Approximate values from a learned model (not simulated directly):

According to ML-r2SCAN meta-GGA, a dilute Sn dopant in metallic silver (Fm-3m) has a solution energy relative to the elemental solute of 0.04 eV.
At the ML-r2SCAN meta-GGA level, a dilute Mo dopant in columbium (Im-3m) shows a solution energy relative to the elemental solute of -0.27 eV.
According to ML-r2SCAN meta-GGA, a dilute Sc solute in Ta (Im-3m) has a solution energy relative to the elemental solute of 0.85 eV.
According to ML-r2SCAN+rVV10, a dilute Ga dopant in elemental bismuth-II has a solution energy relative to the elemental solute of 0.42 eV.
At the ML-r2SCAN meta-GGA level, a dilute Mn dopant in platinum (Im-3m) shows a solution energy relative to the elemental solute of -2.17 eV.
At the ML-r2SCAN meta-GGA level, a dilute Ru dopant in zirconium (P6/mmm) shows a solution energy relative to the elemental solute of 0.29 eV.
At the ML-r2SCAN meta-GGA level, a dilute Sc dopant in elemental tin (Fd-3m) shows a solution energy relative to the elemental solute of 0.49 eV.
At the ML-r2SCAN meta-GGA level, a dilute Fe solute in Hf (P6/mmm) shows a solution energy relative to the elemental solute of 1.06 eV.
At the ML-r2SCAN meta-GGA level, a dilute Ir solute in Mo (Im-3m) shows a solution energy relative to the elemental solute of 0.34 eV.
At the ML-r2SCAN meta-GGA level, a dilute P solute in Cu (Fm-3m) shows a solution energy relative to the elemental solute of 0.19 eV.
According to ML-r2SCAN meta-GGA, a dilute Al dopant in A15 wolfram has a solution energy relative to the elemental solute of 0.01 eV.
At the ML-r2SCAN meta-GGA level, a dilute Cu solute in Cr (Fm-3m) shows a solution energy relative to the elemental solute of 0.78 eV.
According to ML-r2SCAN meta-GGA, a dilute Se dopant in elemental boron (Im-3m) has a solution energy relative to the elemental solute of 3.66 eV.